Surrogate-model predictions

compound & symmetry & case & theory & remark & result \\
\hline
monoclinic ZrO2 & - & Mo atom at an interstitial site carrying total charge +4 & estimated r2SCAN & - & activation energy for migration 2.3 eV \\
zinc-blende AlAs & - & complex of a Li atom occupying an Al site and Si on the Al site & ML-estimated HSE06 & - & reaction energy gain for Li_Al(0) + Si_Al(+1) → Li_Al–Si_Al(+1) 0.21 eV \\
rutile TiO2 & P42/mnm & Be substituting for Ti paired with F at a site normally held by O at nearest-neighbour distance & estimated HSE06 & - & complex binding energy for total charge +1 0.37 eV \\
MgO & - & +3 state of I substituting O and migrating via a O vacancy, rock-salt & ML-r2SCAN & - & migration enthalpy 3.29 eV \\
tetragonal SrTiO3 & - & Si_Sr substitutional defect and Sn occupying one Ti site on neighbouring sites & ML-HSE06 & - & neutral complex dissociation energy -0.02 eV \\
zinc-blende SiC & - & Nb on C's site next to a vacancy of Si & surrogate HSE06 & - & energy lowering upon pairing, Nb_C(+2) + v_Si(0) → Nb_C–v_Si(+2) 3.93 eV \\
β-Si3N4 & - & vacant N site beside Sc in place of one Si atom & ML-estimated HSE06 & shallow levels aren't counted & -2/-3 level, VBM-referenced 5.72 eV \\
ZrSiO4 & I41/amd & nearest-neighbor pair of a Co atom at an interstitial site and substitutional F on the O sublattice & ML-HSE06 & shallow levels aren't counted & +2/0 ionization level above the VBM 4.64 eV \\
2H-MoS2 & P63/mmc & nearest-neighbour pair of substitutional Re on the Mo site and one Ti atom in place of a host Mo atom & estimated HSE06 & shallow levels aren't counted & 0/-1 transition level relative to the CBM (downward) 1.23 eV \\
bixbyite In2O3 & Ia-3 & In vacancy with Ca occupying one In site as its nearest neighbour & surrogate HSE06 & - & binding energy with the Fermi level at the conduction band's bottom -0.97 eV \\
NiSi & - & H on interstitial sites, orthorhombic & ML-estimated r2SCAN & - & migration energy 0.53 eV \\
A-La2O3 & - & F_O-Sn_La complex & surrogate HSE06 & - & defect-pair binding energy for F_O(+1) + Sn_La(-3) → F_O–Sn_La(-2) 0.74 eV \\
alpha-quartz SiO2 & P3221 & complex of lithium substituting for silicon and a Mg_Si substitution & ML-HSE06 & - & defect-pair binding energy for Li_Si(0) + Mg_Si(-1) → Li_Si–Mg_Si(-1) 3.39 eV \\
beta-Ga2O3 & C2/m & B_Ga-Zr_Ga complex & ML-predicted HSE06 & - & Fermi-level-dependent binding energy at the conduction band's bottom 0.19 eV \\
HfO2 & Pca21 & beryllium in place of one hafnium atom paired with carbon substituting for oxygen & ML-predicted HSE06 & - & binding energy associated with Be_Hf(-2) + C_O(+2) → Be_Hf–C_O(0) 2.72 eV \\
zinc-blende GaAs & - & nearest-neighbour configuration of a single Zn atom replacing Ga and a single Y atom replacing Ga & ML-HSE06 & - & pair binding energy for a Fermi level at mid-gap 0.03 eV \\
crystalline InGaZnO4, with Ga and Zn ordered in rows & - & first-neighbour pair formed by Ga at a site normally held by Zn and Mn at a site normally held by Zn & surrogate HSE06 & - & binding energy (positive if they attract) (Ga_Zn(+1) + Mn_Zn(0) → Ga_Zn–Mn_Zn(+1)) 0.1 eV \\
zinc-blende ZnTe & - & complex of Cu at an interstitial site and interstitial Li at nearest-neighbour separation & surrogate HSE06 & - & binding energy with pair and constituents neutral 1.11 eV \\
h-BN & - & Fe-on-B substitution immediately neighbouring the B monovacancy & surrogate HSE06 & - & fixed-charge binding energy (q = -3) 0.95 eV \\
silicon & - & nearest-neighbor pair of an extra, interstitial N atom and a Li_i interstitial & ML-predicted HSE06 & - & binding energy for Li_i(+1) + N_i(0) → Li_i–N_i(+1) 0.68 eV \\
HfSiO4 & I41/amd & extra O atom between lattice sites and Be occupying one Hf site on neighbouring sites & surrogate HSE06 & shallow levels aren't counted & ε(-1/-2) measured down from the conduction band edge 4.85 eV \\
AlN & - & Re_Al with a neighbouring V_Al in charge state -3, wurtzite & surrogate HSE06 & - & migration energy 2.8 eV \\
cubic GaP & - & missing gallium atom beside selenium in place of one phosphorus atom & ML-estimated HSE06 & - & binding energy of the complex formed via Se_P(+1) + v_Ga(-1) → Se_P–v_Ga(0) 1.12 eV \\
wurtzite BeO & - & Ti on Be's site next to interstitial Cr & ML-HSE06 & - & pair binding energy at total charge -2 2.02 eV \\
Ge & Fd-3m & interstitial P diffusion, diamond-cubic, charge +1 & ML-HSE06 & - & migration barrier 0.47 eV \\
Si2N2O & - & C on interstitial sites, q = 0, orthorhombic & ML-r2SCAN & - & rate-limiting migration barrier 2.08 eV \\
α-Al2O3 & - & complex of a Re atom occupying an Al site and W at an Al site & ML-estimated HSE06 & shallow levels aren't counted & charge transition level (-3/-4) below the conduction band minimum 0.08 eV \\
diamond (C) & - & Mg replacing a C atom next to substitutional Na on the C sublattice & ML-estimated HSE06 & shallow levels aren't counted & 0/-1 ionization level above the VBM 1.87 eV \\
rhombohedral LaAlO3 & - & arsenic at an oxygen site paired with yttrium in place of one aluminum atom & surrogate HSE06 & - & neutral binding energy 0.23 eV \\
wurtzite GaN & P63mc & nearest-neighbour configuration of one Cl atom in an interstitial position and an empty N lattice site & ML-predicted HSE06 & shallow levels aren't counted & transition level above valence band (+1/0) 2.09 eV \\
CdTe & - & Zr_Cd–V_Cd complex [0], zinc-blende & ML-predicted HSE06 & - & kinetic barrier to long-range diffusion 1.4 eV \\
rutile SnO2 & - & Br on O's site next to Te on O's site & ML-HSE06 & shallow levels aren't counted & +5/+3 charge-state transition energy above the VBM 0.35 eV \\